Estimated by a model fitted to DFT

1. monoclinic ZrO2, nearest-neighbor pair of Hf substituting for Zr and Ca at a Zr site: ML-estimated HSE06 (remark: shallow levels aren't counted) 0/-2 transition level relative to the CBM (downward) 3.95 eV
2. beta-Ga2O3 (space group C2/m), C occupying one O site next to one Mn atom in an interstitial position: estimated HSE06 (remark: shallow levels aren't counted) +5/+3 transition level relative to the CBM (downward) 2.62 eV
3. θ-Al2O3, H interstitial with Sn on the Al sublattice as its nearest neighbour: ML-predicted HSE06 (remark: shallow levels aren't counted) E_C − ε(0/-2) 0.62 eV
4. ZrSiO4 (space group I41/amd), Br_O-O_i complex: ML-predicted HSE06 (remark: shallow levels aren't counted) energy of the -1/-3 transition below the conduction band bottom 0.22 eV
5. cubic diamond (C), interstitial lithium beside a Cu_i interstitial: ML-estimated HSE06 (remark: shallow levels aren't counted) +1/0 transition level relative to the CBM (downward) 2.54 eV